Estimates for ideal, clean interfaces

P4/mcc NbTe<sub>4</sub>(110) deposited on Cmce KO(010) was studied in ML-r2SCAN+rVV10 (remark: this method failed a lab check: work of separation), where its work of separation equals 0.24 J/m2.
Within ML-r2SCAN+rVV10, P6/mmm TiB<sub>2</sub>(10-11) deposited on P6/mmm AlB<sub>2</sub>(10-11) is found to have a work of separation of 4.99 J/m2.
Within ML-r2SCAN+rVV10, P-42<sub>1</sub>m BaS<sub>3</sub>(100) deposited on P-3m1 CaZn<sub>2</sub>P<sub>2</sub>(0001) is found to have a work of separation of 0.64 J/m2.
I4/mmm In(110) on C2/m AlNbO4(20-1) was studied in ML-r2SCAN+rVV10 (remark: this method failed a lab check: work of separation), where its work of separation equals 0.33 J/m2.
Within ML-r2SCAN+rVV10, Fm-3m Cu(110) on P6/mmm AlB2(0001) is found to have a work of separation of 3.33 J/m2.
Within ML-r2SCAN+rVV10, Cmce Ga(111) on P63/mmc V2AlC(10-10) is found to have a work of separation of 2.16 J/m2.
P6<sub>3</sub>/mmc Mg(0001) deposited on P6/mmm CoSn(20-21) was studied in ML-r2SCAN+rVV10, where its work of separation equals 1.79 J/m2.
Within ML-r2SCAN+rVV10, P2<sub>1</sub>/c MoO<sub>2</sub>(100) deposited on P6/mmm YCu<sub>5</sub>(0001) is found to have a work of separation of 2.22 J/m2.
Within ML-r2SCAN+rVV10, Fm-3m Cu(111) deposited on R-3c Fe<sub>2</sub>O<sub>3</sub>(0001) (remark: this method failed a lab check: work of separation) is found to have a work of separation of 1.7 J/m2.
Within ML-r2SCAN+rVV10, Cmcm NiB(110) deposited on Fm-3m SrS(100) (remark: this method failed a lab check: work of separation) is found to have a work of separation of 1.09 J/m2.
Within ML-r2SCAN+rVV10, P4<sub>2</sub>/mnm FeGa<sub>3</sub>(001) deposited on P4/nmm SnO(001) is found to have a work of separation of 0.47 J/m2.
Within ML-r2SCAN+rVV10, Fm-3m CaF<sub>2</sub>(110) deposited on Pm-3m SrMnO<sub>3</sub>(110) is found to have a work of separation of 0.98 J/m2.
Within ML-r2SCAN+rVV10, Fm-3m Ba<sub>2</sub>MgWO<sub>6</sub>(111) deposited on P6<sub>3</sub>/mmc Al<sub>5</sub>C<sub>3</sub>N(0001) is found to have a work of separation of 1.2 J/m2.
Within ML-r2SCAN+rVV10, P4<sub>1</sub>32 Nb<sub>3</sub>Al<sub>2</sub>C(110) deposited on R-3 CaMgC<sub>2</sub>O<sub>6</sub>(21-34) (remark: this method failed a lab check: work of separation) is found to have a work of separation of 1.05 J/m2.
P6<sub>3</sub>/mmc Ti(10-11) deposited on Fd-3m Si(111) was studied in ML-r2SCAN+rVV10 (remark: this method failed a lab check: work of separation), where its work of separation equals 3.81 J/m2.
Within ML-r2SCAN+rVV10, Fm-3m CoSi2(111) on I4/mmm Sr2ZnN2(001) (remark: this method failed a lab check: work of separation) is found to have a work of separation of 1.08 J/m2.
Within ML-r2SCAN+rVV10, a CuPd(110) coating on Nb-terminated aluminium diboride-structured NbB<sub>2</sub>(0001) (remark: this method has passed no lab check, and failed one on pairs that react) is found to have a work of separation of 4.76 J/m2.
Within ML-r2SCAN+rVV10, I4<sub>1</sub>/amd Sn(101) deposited on Cmcm ScSi(111) is found to have a work of separation of 1.51 J/m2.
Fm-3m SrF<sub>2</sub>(110) deposited on P-62m SrP(10-10) was studied in ML-r2SCAN+rVV10, where its work of separation equals 0.84 J/m2.
Within ML-r2SCAN+rVV10, Pm-3m Sc<sub>3</sub>InN(110) deposited on P6<sub>3</sub>/mmc MnBi(10-10) is found to have a work of separation of 2.07 J/m2.
Within ML-r2SCAN+rVV10, P4<sub>1</sub>2<sub>1</sub>2 TeO<sub>2</sub>(100) deposited on P-3m1 La<sub>2</sub>O<sub>3</sub>(01-11) is found to have a work of separation of 0.77 J/m2.
F-43m NiMnSb(111) on Fm-3m SrS(100) was studied in ML-r2SCAN+rVV10 (remark: this method failed a lab check: work of separation), where its work of separation equals 0.92 J/m2.
Fm-3m DyH2(111) on P63/mmc Hf(0001) was studied in ML-r2SCAN+rVV10, where its work of separation equals 2.31 J/m2.
Within ML-r2SCAN+rVV10, Fd-3m LuRh2(110) on Fd-3m LiGa(110) is found to have a work of separation of 2.85 J/m2.
Within ML-r2SCAN+rVV10, P6/mmm LaZn<sub>5</sub>(10-10) deposited on P2<sub>1</sub>/c Ca<sub>3</sub>WO<sub>6</sub>(010) (remark: this method failed a lab check: work of separation) is found to have a work of separation of 1.81 J/m2.
Within ML-r2SCAN+rVV10, Im-3m K(110) deposited on I4/mmm Sr<sub>4</sub>As<sub>2</sub>O(101) (remark: this method failed a lab check: work of separation) is found to have a work of separation of 0.42 J/m2.
Pm-3m LaSn3(100) on R-3c AlF3(10-14) was studied in ML-r2SCAN+rVV10 (remark: this method failed a lab check: work of separation), where its work of separation equals 0.88 J/m2.
Within ML-r2SCAN+rVV10, P4<sub>1</sub>32 Mo<sub>3</sub>Al<sub>2</sub>C(100) deposited on P6/mmm YB<sub>2</sub>(10-11) is found to have a work of separation of 4.14 J/m2.
Fm-3m Ca(111) deposited on Fm-3m HoN(100) was studied in ML-r2SCAN+rVV10 (remark: this method failed a lab check: work of separation), where its work of separation equals 1.37 J/m2.
P-4m2 AlInAs<sub>2</sub>(100) [zincblende (110)] deposited on Fm-3m GeTe(110) was studied in ML-r2SCAN+rVV10, where its work of separation equals 0.87 J/m2.
Fm-3m Al(100) deposited on R-3m RbLuS<sub>2</sub>(0001) was studied in ML-r2SCAN+rVV10 (remark: this method failed a lab check: work of separation), where its work of separation equals 0.29 J/m2.
Within ML-r2SCAN+rVV10, a Sn(100) coating on B-type pentoxide-structured Ta<sub>2</sub>O<sub>5</sub>(110) (remark: this method failed a lab check: a work of adhesion's change between two substrates) is found to have a work of separation of 0.6 J/m2.